Machine-learning estimates, not calculations

When L12 CuAu3(111) on top of orthorhombic SrZnO2(100) is calculated with surrogate r2SCAN+rVV10 (remark: this method failed a lab check: work of separation), the ideal work of separation is 0.8 J m⁻².
We ran surrogate r2SCAN+rVV10 on Td-WTe2(001) on top of orthorhombic Pb3O4(100) (remark: this method failed a lab check: work of separation) and found that its ideal work of separation is 0.3 J m⁻².
We ran surrogate r2SCAN+rVV10 on mullite-type Bi2Al4O9(100) on top of orthorhombic LaFeO3(100) and found that its ideal work of separation is 0.8 J m⁻².
When Cu(111) on MoC(10−11) (tungsten carbide structure) is calculated with surrogate r2SCAN+rVV10 (remark: this method has passed no lab check, and failed one on pairs that react), the ideal work of separation is 3.1 J m⁻².
When trigonal Ta2C(01-11) on top of fcc Al(100) is calculated with surrogate r2SCAN+rVV10, the ideal work of separation is 3.1 J m⁻².
When I41md NbP(001) on R-3c IrF3(10-14) is calculated with surrogate r2SCAN+rVV10 (remark: this method failed a lab check: work of separation), the ideal work of separation is 4.2 J m⁻².
We ran surrogate r2SCAN+rVV10 on P4/nmm ThOTe(001) on I-4 ZnIn2Se4(100) and found that its ideal work of separation is 0.2 J m⁻².
When P4/mmm NbIr(101) on P-31m Ta2N(11-2-1) is calculated with surrogate r2SCAN+rVV10, the ideal work of separation is 4.7 J m⁻².